ML-DFT-r2SCAN gives TiTa$_{2}$Rh$_{5}$ in Pbam, No. 55 an interband ε2 (0.5 eV) of 69.
ML-r2SCAN+rVV10 predicts that C$_{10}$H$_{16}$N$_{4}$S$_{2}$ in P$\bar{1}$, No. 2 has a volume of 9.28 Å³/atom.